Machine-learning estimates for real and hypothetical materials (not first-principles results).

When hexagonal YSF(0001) grown on InSe(0001) (P63/mmc), coincidence cell 2 is calculated with ML-r2SCAN+rVV10 with HSE06 band edges, the barrier height for holes going from YSF to InSe is -0.95 eV. We ran ML-r2SCAN+rVV10 on glassy iron-nitrogen-hydrogen (46 at.% Fe, 48 at.% N and 6 at.% H, 2.360 g/cc) (remark: a learned potential made the glass) and found that its Young's modulus is 165 GPa.